Surrogate-model predictions

When an Y–Te defect pair (Y(Hf)–Te(O)) in monoclinic HfO₂ is calculated with ML-estimated hybrid DFT (HSE06) (remark: shallow levels aren't counted), the (1+/3+) thermodynamic transition level above the valence band edge is 1.55 eV.
When Ag on C's site next to Ge on Si's site in 3C-SiC (F-43m) is calculated with estimated hybrid DFT (HSE06), the binding energy Eb (Ag(C) (q = -3) + Ge(Si) (q = 0) -> (Ag(C)–Ge(Si)) (q = -3), energy cost of separating the pair) is -0.14 eV.